Surrogate-model predictions

According to ML-estimated HSE06, Si on Al's site next to interstitial vanadium (V, which isn't a vacancy) in wurtzite AlN (space group P63mc) (remark: shallow levels aren't counted) has a (2+/+) level's depth below the conduction band minimum of 2.11 eV.